Machine-learning estimates, not calculations

With ML-predicted r²SCAN+rVV10, we obtain for an YGa$_{2}$(0001)/As$_{2}$Te$_{3}$(001) junction (remark: this method failed a lab check: work of separation) a work of separation W$_{sep}$ of 2.56 J/m2.
With ML-predicted r²SCAN+rVV10, we obtain for Y$_{2}$Si$_{2}$O$_{7}$(111) covered by Ce(001) (remark: this method failed a lab check: a work of adhesion's change between two substrates) a work of separation W$_{sep}$ of 1.39 J/m2.
Calculations on VSi$_{2}$(11$\bar{2}$1) covered by Au(111) with ML-predicted r²SCAN+rVV10 (remark: this method has passed no lab check, and failed one on pairs that react) yield a work of separation W$_{sep}$ of 2.61 J/m2.
Calculations on an AuSn(10$\bar{1}$1)/NdTe(100) junction with ML-predicted r²SCAN+rVV10 yield a work of separation W$_{sep}$ of 1.43 J/m2.
With ML-predicted r²SCAN+rVV10, we obtain for P63/mmc Ti(0001) on F-43m TiPtSn(100) (remark: this method failed a lab check: work of separation) a work of separation W$_{sep}$ of 3.56 J/m2.
With ML-predicted r²SCAN+rVV10, we obtain for a SrTl(111)/Al(100) junction a work of separation W$_{sep}$ of 1.52 J/m2.
Calculations on Fm-3m CoSi2(110) on I-42d CaGeN2(001) with ML-predicted r²SCAN+rVV10 (remark: this method failed a lab check: work of separation) yield a work of separation W$_{sep}$ of 2.51 J/m2.
Calculations on a tetragonal MoO$_{2}$(100)/MgI$_{2}$(0001) junction with ML-predicted r²SCAN+rVV10 (remark: this method failed a lab check: work of separation) yield a work of separation W$_{sep}$ of 0.2 J/m2.
Calculations on Pm-3m LaZn(100) on Cmcm NbB(111) with ML-predicted r²SCAN+rVV10 yield a work of separation W$_{sep}$ of 3.29 J/m2.
With ML-predicted r²SCAN+rVV10, we obtain for P63/mmc AuSn(10-11) on Fm-3m Co2MnSi(110) a work of separation W$_{sep}$ of 2.42 J/m2.
With ML-predicted r²SCAN+rVV10, we obtain for a Mo(110)/SrBi$_{2}$O$_{4}$(100) junction (remark: this method failed a lab check: work of separation) a work of separation W$_{sep}$ of 1.22 J/m2.
With ML-predicted r²SCAN+rVV10, we obtain for R-3m Sb(0001) on Fm-3m VH2(111) a work of separation W$_{sep}$ of 0.69 J/m2.
Calculations on a Co$_{2}$MnSi(110)/KDyS$_{2}$(10$\bar{1}$4) junction with ML-predicted r²SCAN+rVV10 (remark: this method failed a lab check: work of separation) yield a work of separation W$_{sep}$ of 1.23 J/m2.
Calculations on OsO$_{2}$(110) covered by K(110) with ML-predicted r²SCAN+rVV10 (remark: this method has passed no lab check, and failed one on pairs that react) yield a work of separation W$_{sep}$ of 1.42 J/m2.
Calculations on a VRh$_{3}$(111)/NiSi$_{2}$(110) junction with ML-predicted r²SCAN+rVV10 yield a work of separation W$_{sep}$ of 4.25 J/m2.
Calculations on I4/mmm NbPd3(101) on Pnma BiCuS2(001) with ML-predicted r²SCAN+rVV10 (remark: this method failed a lab check: work of separation) yield a work of separation W$_{sep}$ of 3.05 J/m2.